Compound & Space group & System & Theory & Remark & (+1/0) CTL above the VBM [eV] \\
\hline
Ba2AgScO4 & P4/mmm & Cd on Ag's site & ML-DD-RSH-CAM & further charges may be stable & 3.25 \\
orthorhombic O4SrY2 & Cmcm, No. 63 & Sr(i) & ML-HSE06 & further charges may be stable & 4.71 \\